Estimates, from a fitted model

Columns: ML-estimated enthalpy of formation from the elements [eV/atom]; ML-estimated shear modulus [gigapascals]; ML-estimated elastic modulus [gigapascals]
ZrSiSn2: -0.47 48.2 123
InCl$_{2}$: -1.19 6.9 17.7
YLa$_{3}$: -0.05 15.8 40.1
NaSn$_{2}$O$_{2}$: -1.40 18.5 46.2
Ti$_{3}$Al$_{3}$Se$_{5}$: -1.08 38.0 95
NaGe$_{2}$: -0.13 17.1 42.0
Ce$_{0.3}$Eu$_{0.7}$O$_{1.925}$: -3.46 70 183
Rb$_{2}$NaPrF$_{6}$: -3.55 20.1 49.9